Machine-learning estimates, not calculations

Si2N2O (space group Cmc21), N on O's site next to interstitial vanadium (V, which isn't a vacancy)
functional: estimated HSE06
remark: shallow levels aren't counted
ε(2+/+) − E<sub>v</sub>: 1.72 eV

CuAu-I ordered In<sub>0.5</sub>Ga<sub>0.5</sub>As, Mg substituting for Ga adjacent to P substituting for As (Mg<sub>Ga</sub>–P<sub>As</sub>), ordered alloy
functional: surrogate HSE06
association energy for Mg<sub>Ga</sub>′ + P<sub>As</sub><sup>×</sup> ⇌ (Mg<sub>Ga</sub>–P<sub>As</sub>)′ (energy released on pairing): 0.15 eV

ZrSiO<sub>4</sub> (zirconium silicate) (space group I4<sub>1</sub>/amd), Na substituting for Si adjacent to a Si vacancy (Na<sub>Si</sub>–V<sub>Si</sub>)
functional: estimated HSE06
association energy for Na<sub>Si</sub>′′′ + V<sub>Si</sub>′′ ⇌ (Na<sub>Si</sub>–V<sub>Si</sub>)′′′′′ (energy released on pairing): -0.39 eV

ordered Hf<sub>0.5</sub>Zr<sub>0.5</sub>O<sub>2</sub> (space group Pc), Al substituting for Zr adjacent to Li substituting for Hf (Al<sub>Zr</sub>–Li<sub>Hf</sub>), ordered alloy
functional: surrogate HSE06
remark: shallow levels aren't counted
ε(0/-) − E<sub>v</sub>: 1.35 eV

m-hafnium oxide, Mo substituting for Hf adjacent to H at an interstitial site (Mo<sub>Hf</sub>–H<sub>i</sub>)
functional: surrogate HSE06
remark: shallow levels aren't counted
ε(2+/+) − E<sub>v</sub>: 2.99 eV

CdTe (cadmium telluride), C hopping between interstitial positions, doubly positive
functional: ML-predicted r2SCAN
migration barrier: 0.81 eV

ZnTe (zinc telluride), O substituting for Te adjacent to Cu at an interstitial site (O<sub>Te</sub>–Cu<sub>i</sub>)
functional: estimated HSE06
remark: shallow levels aren't counted
ε(+/-) − E<sub>v</sub>: 1.87 eV

c-boron nitride, Ga substituting for N adjacent to Mn at an interstitial site (Ga<sub>N</sub>–Mn<sub>i</sub>)
functional: estimated HSE06
association energy for Ga<sub>N</sub><sup>×</sup> + Mn<sub>i</sub><sup>••</sup> ⇌ (Ga<sub>N</sub>–Mn<sub>i</sub>)<sup>••</sup> (energy released on pairing): 2.42 eV

β-Si3N4 (space group P63/m), Ba on Si's site next to Ca on Si's site
functional: surrogate HSE06
remark: shallow levels aren't counted
ε(0/-) − E<sub>v</sub>: 1.94 eV

3C-silicon carbide, Be substituting for C adjacent to N at an interstitial site (Be<sub>C</sub>–N<sub>i</sub>)
functional: ML-estimated HSE06
remark: shallow levels aren't counted
ε(3+/+) − E<sub>v</sub>: 0.37 eV

monoclinic gallium oxide, Ge substituting for Ga adjacent to Se substituting for O (Ge<sub>Ga</sub>–Se<sub>O</sub>)
functional: surrogate HSE06
remark: shallow levels aren't counted
E<sub>c</sub> − ε(5+/3+): 3.78 eV

monoclinic zirconia, In substituting for Zr adjacent to S substituting for O (In<sub>Zr</sub>–S<sub>O</sub>)
functional: surrogate HSE06
remark: shallow levels aren't counted
ε(7+/5+) − E<sub>v</sub>: 0.24 eV

Si (silicon), substitutional Ge atom adjacent to a substitutional Mg atom (Ge<sub>Si</sub>–Mg<sub>Si</sub>)
functional: ML-predicted HSE06
association energy for neutral defects (energy released on pairing): 0.31 eV

α-Al2O3 (space group R-3c), Mn on Al's site next to Se on O's site
functional: ML-HSE06
association energy for neutral defects (energy released on pairing): 0.88 eV

rutile SnO2 (space group P42/mnm), S on O's site next to a vacancy of Sn
functional: ML-predicted HSE06
association energy for S<sub>O</sub><sup>••••</sup> + V<sub>Sn</sub><sup>×</sup> + h⁺ ⇌ (S<sub>O</sub>–V<sub>Sn</sub>)<sup>•••••</sup> (energy released on pairing): 7.88 eV

hexagonal lanthanum oxide, F at an interstitial site adjacent to Li at an interstitial site (F<sub>i</sub>–Li<sub>i</sub>)
functional: estimated HSE06
association energy for F<sub>i</sub>′ + Li<sub>i</sub><sup>•</sup> ⇌ (F<sub>i</sub>–Li<sub>i</sub>)<sup>×</sup> (energy released on pairing): 0.45 eV

rhombohedral lanthanum aluminate (space group R-3c), Li at an interstitial site adjacent to N at an interstitial site (Li<sub>i</sub>–N<sub>i</sub>)
functional: surrogate HSE06
remark: shallow levels aren't counted
ε(2+/+) − E<sub>v</sub>: 2.11 eV

rutile germanium dioxide (space group P4<sub>2</sub>/mnm), Li substituting for Ge adjacent to Sn substituting for Ge (Li<sub>Ge</sub>–Sn<sub>Ge</sub>)
functional: surrogate HSE06
remark: shallow levels aren't counted
E<sub>c</sub> − ε(2-/3-): 1.93 eV

cubic diamond (carbon), substitutional Al atom adjacent to F at an interstitial site (Al<sub>C</sub>–F<sub>i</sub>)
functional: ML-estimated HSE06
association energy for Fermi energy at the conduction band edge (energy released on pairing): -0.97 eV

GaAs (gallium arsenide), Ba substituting for Ga adjacent to an As vacancy (Ba<sub>Ga</sub>–V<sub>As</sub>)
functional: ML-estimated HSE06
remark: shallow levels aren't counted
ε(2+/0) − E<sub>v</sub>: 0.35 eV

zinc-blende ZnSe (space group F-43m), Cu on Zn's site next to interstitial Cl
functional: estimated HSE06
remark: shallow levels aren't counted
ε(-/2-) − E<sub>v</sub>: 1.32 eV

c-indium oxide, Ti substituting for In adjacent to Co at an interstitial site (Ti<sub>In</sub>–Co<sub>i</sub>)
functional: ML-estimated HSE06
remark: shallow levels aren't counted
ε(3+/2+) − E<sub>v</sub>: 1.59 eV

anatase TiO2 (space group I41/amd), Sb on Ti's site next to interstitial Co
functional: estimated HSE06
association energy for Sb<sub>Ti</sub><sup>•</sup> + Co<sub>i</sub><sup>•</sup> ⇌ (Sb<sub>Ti</sub>–Co<sub>i</sub>)<sup>••</sup> (energy released on pairing): -0.15 eV

alpha-quartz silica, Zn substituting for Si adjacent to H at an interstitial site (Zn<sub>Si</sub>–H<sub>i</sub>)
functional: ML-estimated HSE06
association energy for Zn<sub>Si</sub>′′ + H<sub>i</sub><sup>•</sup> ⇌ (Zn<sub>Si</sub>–H<sub>i</sub>)′ (energy released on pairing): 3.46 eV

InGaZnO<sub>4</sub> (IGZO) (space group P2/m), Hf substituting for Zn adjacent to Li substituting for In (Hf<sub>Zn</sub>–Li<sub>In</sub>), ordered alloy
functional: ML-predicted HSE06
association energy for Hf<sub>Zn</sub><sup>••</sup> + Li<sub>In</sub>′′ ⇌ (Hf<sub>Zn</sub>–Li<sub>In</sub>)<sup>×</sup> (energy released on pairing): 1.45 eV

tetragonal SrTiO3 (space group I4/mcm), F on O's site next to S on O's site
functional: ML-estimated HSE06
association energy for Fermi level at the host's own trapped hole's level (energy released on pairing): -0.11 eV

zinc-blende GaP (space group F-43m), Cl on P's site next to Ge on Ga's site
functional: ML-predicted HSE06
association energy for Cl<sub>P</sub><sup>••</sup> + Ge<sub>Ga</sub><sup>•</sup> ⇌ (Cl<sub>P</sub>–Ge<sub>Ga</sub>)<sup>•••</sup> (energy released on pairing): -1.04 eV

Ge (germanium), substitutional Ga atom adjacent to a substitutional Te atom (Ga<sub>Ge</sub>–Te<sub>Ge</sub>)
functional: surrogate HSE06
association energy for Fermi energy at the conduction band edge (energy released on pairing): 0.83 eV

AlN (aluminum nitride), Ga substituting for N adjacent to La substituting for Al (Ga<sub>N</sub>–La<sub>Al</sub>)
functional: ML-predicted HSE06
remark: shallow levels aren't counted
E<sub>c</sub> − ε(+/0): 3.05 eV

ZnO (zinc oxide), K at an interstitial site adjacent to Mn at an interstitial site (K<sub>i</sub>–Mn<sub>i</sub>)
functional: estimated HSE06
association energy for K<sub>i</sub><sup>•</sup> + Mn<sub>i</sub><sup>×</sup> ⇌ (K<sub>i</sub>–Mn<sub>i</sub>)<sup>•</sup> (energy released on pairing): 0.19 eV

zinc-blende Si<sub>0.5</sub>Ge<sub>0.5</sub> (space group F-43m), F at an interstitial site adjacent to N at an interstitial site (F<sub>i</sub>–N<sub>i</sub>), ordered alloy
functional: estimated HSE06
association energy for F<sub>i</sub>′ + N<sub>i</sub>′ ⇌ (F<sub>i</sub>–N<sub>i</sub>)′′ (energy released on pairing): 0.15 eV